BeB₃N₄ (space group P4̄3m) by ML-r2SCAN -> bulk modulus K 324 GPa
BaSn2O5 (space group Pnma) by ML-r2SCAN -> bulk modulus K 95 GPa